Estimates for ideal, clean interfaces

{"formula": "I4/mcm Cr5B3(112) on P63mc ZnS(10-10)", "xc": "surrogate r²SCAN+rVV10", "remark": "this method failed a lab check: work of separation", "work of separation [J/m²]": 2.11}
{"formula": "film of V3Si (100) on MgCN2 (11-20)", "xc": "surrogate r²SCAN+rVV10", "remark": "this method failed a lab check: work of separation", "work of separation [J/m²]": 1.28}